Tl(0001) on MoO2(010) (tugarinovite structure); ML-r2SCAN+rVV10 (remark: this method failed a lab check); work of separation 0.64 J/m²
Y3MgFe8 (11-20) (R3m); an ML model of the study of adsorption in HSE06 (starting from r2SCAN's structures); adsorption energy of OH by HSE06 -2.08 eV
ZnAl4Sb4Se (R3m); ML-r²SCAN; mean linear thermal expansion at 300 K 6.1 ppm/K
CuInSiS4 (I-4), In-site Ga (GaIn), at the allowed chemical potentials that minimize its formation energy; ML-r2SCAN with HSE06 band edges (remark: further charges may be stable); formation energy with Fermi level in mid gap 0.04 eV
Zn0.125Mg0.875S0.75Te0.25/InAlAs (31.25% In) heterojunction, coherently strained to (001)-oriented InP; ML-HSE06+SOC (remark: this method failed a lab check); hole barrier from the first layer into the second -0.99 eV
amorphous Hf59Ni24Zr17 oxide; ML-r²SCAN (remark: a learned potential made the glass); static dielectric constant 19.5
Mg2Al2Zn3SnS6O4 (C2), temp. 300 K; ML-r²SCAN; isotopically pure lattice thermal conductivity 9.8 W/(m K)
RhTi on amorphous ZrO2; ML-r²SCAN (remark: a learned potential made the glass; this method failed a lab check); effective work function 3.95 eV
BaFe2S4 (P4/nbm); ML-r2SCAN and r2SCAN+rVV10; static dielectric constant 10.1
non-crystalline Pb17.4Si15.9W2.7La2.7O61.3; ML-r2SCAN+rVV10 (remark: a learned potential made the glass); formation energy -2.41 eV/atom
I4/mmm TiAl3(112) on R-3c InF3(01-12), fit 2; ML-r2SCAN+rVV10 with HSE06 band edges (remark: this method failed a lab check); electron barrier 0.36 eV
SrRhCoSi (Cmcm); ML-r²SCAN; formation energy -0.55 eV per atom
LaBiSb (Pnn2), Sb migration by the interstitial mechanism, path: the easiest; ML-r2SCAN on a learned potential's paths; migration barrier 0.36 eV
Sr2LiZr3Se6 (Pnma); ML-HSE06; estimated band gap 0.00 eV
P16H11OCl (P1); ML-r2SCAN+rVV10; estimated band gap 2.67 eV
Hf9Nb3InBi3B2 (P-62m); ML-r²SCAN (remark: without LO-TO splitting); highest zone-center phonon 503 cm⁻¹
Ir4GaGe3 (Pm); ML-GGA-PBEsol; bulk modulus 188 GPa
F-43m TiPtGe(110) on I-42d ZnSnP2(110); ML-r2SCAN+rVV10 with HSE06 band edges; valence offset (film less substrate) 0.47 eV
Li2Si7As6 (C2/m), (31-1) surface, from the bulk band edges; ML-HSE06; ionization energy 5.07 eV
Rb6MnCd2Sn3S12 (Cmc21), S-site I (IS), at the allowed chemical potentials that minimize its formation energy; ML-r2SCAN+rVV10 with HSE06 band edges (remark: further charges may be stable); formation energy with Fermi level in mid gap 1.12 eV
non-crystalline Ta17.4P11.1O71.4; ML-r²SCAN (remark: a learned potential made the glass); static dielectric constant 12.3
Zn0.5625Mg0.4375S0.8125Se0.1875/Zn0.8125Cd0.1875S0.0625Se0.9375 heterojunction, coherently strained to (001)-oriented GaAs; ML-HSE06+SOC (remark: this method failed a lab check); hole barrier from the first layer into the second -0.79 eV
BaHo2S4 (Pnma), neutral vacant S site (VS), sulfur-rich environment; ML-r2SCAN+rVV10; formation energy 4.83 eV
AgNiFeSnO5 (Cmc21); ML-r2SCAN+U; formation energy -1.37 eV per atom